Source of all values: a machine-learned model estimating the named method's output, not calculations or measurements. Some random noise has been added.

At the ML-estimated HSE06 level, the pair binding energy (energy of the isolated neutral defects minus that of the neutral pair) for an added Li atom on top of the layer directly beside a single F adatom in monolayer MoSe2 is 2.6 eV.
According to ML-estimated HSE06, the binding energy (cost of moving the two defects far apart, all species neutral) for the Sc_i defect as a nearest neighbour of one vanadium atom in place of a host Sn atom in SnO2 equals 1.1 eV.
Modelling monolayer MoS2 with an extra Au atom on the monolayer sitting right next to Zn substituting for Mo with ML-estimated HSE06, one finds that the pairing energy (isolated neutral defects minus neutral pair, positive if bound) is 1.4 eV.
Next is Na on the C sublattice in the first coordination shell of Re at a site normally held by C in C, where ML-estimated HSE06 puts the neutral binding energy (referenced to the two isolated neutral defects, positive if pairing is favoured) at about 3.8 eV.
For the binding energy (separated minus paired, all defects neutral) for a single Ga vacancy in GaP (F-43m) after capturing interstitial Hf, the ML-estimated HSE06 value is 5.54 eV.
Evaluating the complex binding energy (sum of the two neutral formation energies minus that of the neutral pair) for one Ta atom in place of a host Al atom as a nearest neighbour of one S atom in place of a host N atom in wurtzite AlN with ML-estimated HSE06 gives about -0.3 eV.
The ML-estimated HSE06 neutral binding energy (referenced to the two isolated neutral defects, positive if pairing is favoured) for substitutional Bi on the As site adjacent to B at an interstitial site in BAs is 0.0 eV.
We consider a single Si atom replacing O paired with the Br-on-O substitution at nearest-neighbour distance in wurtzite BeO, for which the ML-estimated HSE06 neutral complex binding energy is 3.69 eV.
The ML-estimated HSE06 number for the pair binding energy of an adsorbed N atom in the first coordination shell of the Sr_Te substitutional defect in monolayer MoTe2 (remark: all defects neutral) is about 2.8 eV.
The ML-estimated HSE06 number for the pair binding energy of a defect pair in anatase TiO2 with Ta substituting for Ti next to a vacant O site (remark: all defects neutral) is -0.8 eV.
For Hf on the W sublattice directly beside a single Cl adatom in monolayer WS2, ML-estimated HSE06 gives the pair binding strength (energy by which the neutral pair lies below its separate neutral constituents) as 1.4 eV.
Within ML-estimated HSE06, the pair dissociation energy (energy needed to split the neutral pair into isolated neutral defects) for Cd substituting for Ti in the first coordination shell of B on the Sr sublattice in SrTiO3 (I4/mcm) comes to 3.4 eV.
With the ML-estimated HSE06 functional, the pair stabilization energy (energy saved by combining two neutral defects into a neutral complex) for a complex of Mo at a site normally held by Sc and an interstitial Nb atom at nearest-neighbour separation in Sc2O3 works out to 1.8 eV.
The ML-estimated HSE06 data give the neutral binding energy (referenced to the two isolated neutral defects, positive if pairing is favoured) for a single Cl atom replacing O as a nearest neighbour of Cl substituting for O in BeO as -0.22 eV.
